Neural-network predictions for real and hypothetical materials (not first-principles results):

[ML-r2SCAN] Na2Pb(OH)6 (P21/c): hole density of states mass = 11.8 m_e
[ML-r²SCAN+rVV10] KDy2Ag3Te5 (P21): hole density of states mass = 0.48 m_e